# Properties predicted by machine learning for materials that may not exist (not first-principles results)

interface between zinc(0001) and barium tungstate (001) by ML-r2SCAN+rVV10 with HSE06 band edges => φBn 2.00 eV
interface between thallium(0001) and calcium titanate (100) by ML-r2SCAN+rVV10 with HSE06 band edges => φBn 0.19 eV
interface between silver(001) and tantalum(V) nitride (011) by ML-r2SCAN+rVV10 with HSE06 band edges => φBn 0.03 eV
interface between rhenium(0001) and calcium zirconate (001) by ML-r2SCAN+rVV10 with HSE06 band edges => φBn 1.64 eV